Surrogate-model predictions

[estimated r2SCAN+rVV10] Fm-3m TaN(100)/R-3m KLaTe2(10-14) (remark: this method failed a lab check: work of separation): ideal work of separation (W_sep) = 1.01 J/m^2
[estimated r2SCAN+rVV10] P6_3/mmc WB2(0001)/P-4m2 InGaSb2(100) [zincblende (110)] (remark: this method failed a lab check: work of separation): ideal work of separation (W_sep) = 2.57 J/m^2
[estimated r2SCAN+rVV10] Fd-3m Si(110)/P-3m1 CaI2(0001): ideal work of separation (W_sep) = 0.2 J/m^2
[estimated r2SCAN+rVV10] Im-3m Cs(110) on P63/mmc Cr2AlC(10-10): ideal work of separation (W_sep) = 0.77 J/m^2
[estimated r2SCAN+rVV10] Im-3m Mo(111)/P4_2/mnm CoGa3(111): ideal work of separation (W_sep) = 3.94 J/m^2
[estimated r2SCAN+rVV10] P6_3/mmc Nb4AlC3(0001)/C2/m Nb6C5(11-1): ideal work of separation (W_sep) = 3.94 J/m^2
[estimated r2SCAN+rVV10] I4mm BaSrTi2O6(100) [perovskite (110)] on Fm-3m CdF2(110): ideal work of separation (W_sep) = 1.47 J/m^2
[estimated r2SCAN+rVV10] R-3m Sb2Te3(0001)/P-3m1 CaMg2N2(0001): ideal work of separation (W_sep) = 0.5 J/m^2
[estimated r2SCAN+rVV10] I4/mmm Pa(110) on P-6m2 GaSe(0001) (remark: this method failed a lab check: work of separation): ideal work of separation (W_sep) = 0.99 J/m^2
[estimated r2SCAN+rVV10] Ag(001)/Zr-terminated SrZrO3(101) stack (remark: this method failed a lab check: a work of adhesion's change between two substrates): separation work = 1.05 J/m^2
[estimated r2SCAN+rVV10] P6_322 Ni3N(0001)/Cmcm HfTe5(010): ideal work of separation (W_sep) = 1.37 J/m^2
[estimated r2SCAN+rVV10] Fm-3m Ca(111) on F-43m BeS(100) (remark: this method failed a lab check: work of separation): ideal work of separation (W_sep) = 1.37 J/m^2
[estimated r2SCAN+rVV10] Pm-3m YPt3(100)/P4_2/mnm TaO2(100): ideal work of separation (W_sep) = 2.02 J/m^2
[estimated r2SCAN+rVV10] Fm-3m BaS(100) on Pm-3m KZnF3(100): ideal work of separation (W_sep) = 0.76 J/m^2
[estimated r2SCAN+rVV10] Fd-3m NdPt2(110) on I4/m Hf5Te4(110): ideal work of separation (W_sep) = 2 J/m^2
[estimated r2SCAN+rVV10] P6_3/mmc Tm(0001)/I-42d CuAlS2(110) (remark: this method failed a lab check: work of separation): ideal work of separation (W_sep) = 2.29 J/m^2